Machine-learning estimates for materials that may not exist (not first-principles results):

Task: estimate the ML-r2SCAN result for the (20-21) Pb2Ti12W6N21 surface [#187].
Answer: work function φ 4.06 eV

Task: estimate the ML-r2SCAN result for the (001) La2In2Ge surface [#63].
Answer: work function φ 3.42 eV